Estimated by a model fitted to DFT

With ML-r2SCAN+rVV10, we obtain for PtGeSe(010) (Pca2₁)/BiOCl(001) (P4/nmm) a work of separation of 0.24 J m-2. With ML-r2SCAN+rVV10, we obtain for Bi₂O₂Te(112) (I4/mmm)/Ge(110) (Fd3̄m) a work of separation of 0.91 J m-2. With ML-r2SCAN+rVV10, we obtain for TaN(101̄0) (P6̄m2)/YPt₂(100) (Fd3̄m) a work of separation of 2.34 J m-2. With ML-r2SCAN+rVV10, we obtain for the Zr(0001)/rhombohedral perovskite-structured LaAlO₃(101̄4) interface (remark: this method failed a lab check: a work of adhesion's change between two substrates) a work of separation of 2.42 J m-2. With ML-r2SCAN+rVV10, we obtain for the CoAl(110)/fluorite-structured CeO₂(110) interface (remark: this method failed a lab check: a work of adhesion's change between two substrates) a work of separation of 1.56 J m-2. Calculations on NbGa₃(112) (I4/mmm)/AlP(110) (F4̄3m) with ML-r2SCAN+rVV10 (remark: this method failed a lab check: work of separation) yield a work of separation of 1.52 J m-2. Calculations on Fm-3m Rh(111) on Pnma Ni2Ge(100) with ML-r2SCAN+rVV10 yield a work of separation of 3.63 J m-2. With ML-r2SCAN+rVV10, we obtain for Pmn21 Te2SO7(010) on F-43m ScPdSb(100) a work of separation of 0.71 J m-2.